crystal	symmetry	functional	single-crystal elastic constant C13 [GPa]
triclinic C12H9Cl4NO	#2	ML-DFT-r2SCAN	9